Mo3Se2S2 in P1 by ML-DFT-r2SCAN -> free-carrier plasma frequency 1.1 eV
Ti6Fe5In2 in R-3m by ML-DFT-r2SCAN -> free-carrier plasma frequency 2.5 eV
Ho3FeSi3 in C2/m by ML-DFT-r2SCAN -> free-carrier plasma frequency 1.5 eV
W7TcSi2 in Pmma by ML-DFT-r2SCAN -> free-carrier plasma frequency 3.8 eV
YHf8Ga3 in P4/mmm, #123 by ML-r2SCAN+rVV10, from the Fermi surface -> mean intraband plasma frequency 3.3 eV
TiMoB3 in Cmcm, #63 by ML-DFT-r2SCAN -> free-carrier plasma frequency 4.6 eV
PrAgAl2 in R-3m by ML-DFT-r2SCAN -> free-carrier plasma frequency 3.3 eV
Ni3PtSi4 in P4/ncc, #130 by ML-DFT-r2SCAN -> free-carrier plasma frequency 4.4 eV
CaLa5ScCu5Ag12 in Cmce by ML-DFT-r2SCAN -> free-carrier plasma frequency 3.0 eV
Co2NbIn in P63/mmc, #194 by ML-DFT-r2SCAN -> free-carrier plasma frequency 1.5 eV
BaAgGe2 in Cmcm, #63 by ML-DFT-r2SCAN -> free-carrier plasma frequency 3.9 eV
Y5Ga5Sn2Pt6 in C2/m, #12 by ML-DFT-r2SCAN -> free-carrier plasma frequency 3.4 eV
V6Mo5Mn in Cmmm, #65 by ML-DFT-r2SCAN -> free-carrier plasma frequency 5.2 eV
ordered Sr0.5Ba0.5Si2 in P-3m1, #164 by ML-DFT-r2SCAN -> free-carrier plasma frequency 3.3 eV
Y2C3Sb in Cm, #8 by ML-DFT-r2SCAN -> free-carrier plasma frequency 3.4 eV
Ba2GaC in R-3m by ML-DFT-r2SCAN -> free-carrier plasma frequency 2.5 eV